Q: What does ML-r2SCAN give for HgSbS2Cl (space group Pnma)?
A: The hole DOS effective mass is 3.27 m₀.

Task: estimate the ML-r²SCAN+U result for MgTiS4 (space group Aea2).
Answer: hole DOS effective mass 0.93 m₀

Task: estimate the ML-r2SCAN result for Gd2Ga2SiS8 (space group P-1).
Answer: hole DOS effective mass 3.52 m₀

Q: What does ML-r²SCAN+U give for Ba2TeO4 (space group I4/mmm)?
A: The hole DOS effective mass is 0.92 m₀.